Output of a DFT surrogate (not simulated directly)

Within ML-DFT (r2SCAN), Ca2HgPd in Amm2 is found to have a plasma energy of 4.3 eV.
Within ML-DFT (r2SCAN), Ti5Pd4P4 in I4/m is found to have a plasma energy of 2.4 eV.
La4Y3Zr3As6S4 in P4/nmm was studied in an ML model of the bands' velocities (r²SCAN, with PBEsol's spin-orbit correction), where its Drude plasma frequency calculated with r2SCAN equals 3.4 eV.
Mg8Co4Ni14AgRh2 in C2/m was studied in ML-DFT (r2SCAN), where its plasma energy equals 3.8 eV.
LiMn2Pd3 in Pmmm was studied in ML-DFT (r2SCAN), where its plasma energy equals 3.2 eV.
Ca4Al3In3PtRh8Au in P31m was studied in ML-DFT (r2SCAN), where its plasma energy equals 3.5 eV.
CuCoMnS3 in P2_1/m was studied in ML-r²SCAN+rVV10, where its plasma energy equals 1.5 eV.
ordered Sr0.5Ca0.5Zn5 in Pmmm was studied in ML-DFT (r2SCAN), where its plasma energy equals 5.7 eV.
HfNbIr5W4 in P-1 was studied in ML-DFT (r2SCAN), where its plasma energy equals 4.6 eV.
ordered CaSi0.5Sn0.5SbP in P4mm was studied in ML-r²SCAN+rVV10, where its plasma energy equals 3.2 eV.
PuZnGa4 in P6/mmm was studied in ML-DFT (r2SCAN), where its plasma energy equals 3.6 eV.
Within ML-DFT (r2SCAN), Y3RuIn2 in Cmmm is found to have a plasma energy of 3.3 eV.
Within ML-DFT (r2SCAN), Ag5Au4 in Pca2_1 is found to have a plasma energy of 7.5 eV.
La3Pd7Au2 in R-3m was studied in ML-DFT (r2SCAN), where its plasma energy equals 2.7 eV.
Y12ScIn3 in P4/mmm was studied in ML-DFT (r2SCAN), where its plasma energy equals 2.0 eV.
Rh2BiSb in P2_1/c was studied in ML-DFT (r2SCAN), where its plasma energy equals 3.5 eV.
Within ML-DFT (r2SCAN), SrCu3O3 in I-4m2 is found to have a plasma energy of 1.6 eV.
Within ML-DFT (r2SCAN), Mg2Ru2Si in P-42_1m is found to have a plasma energy of 2.3 eV.
Within ML-DFT (r2SCAN), Pd2PtAg5 in Pbam is found to have a plasma energy of 5.5 eV.
Mg2Cu3Ni25Pt10 in I4/mmm was studied in ML-DFT (r2SCAN), where its plasma energy equals 4.3 eV.
Within ML-DFT (r2SCAN), La3NiZn2Sn3 in P-62m is found to have a plasma energy of 2.0 eV.
Within ML-DFT (r2SCAN), CaPr3Si8 in P-4m2 is found to have a plasma energy of 4.1 eV.
Sr2Sb2N in Immm was studied in ML-r²SCAN+rVV10, where its plasma energy equals 4.1 eV.
Within ML-DFT (r2SCAN), Ca4CuIn3 in P4/mmm is found to have a plasma energy of 5.6 eV.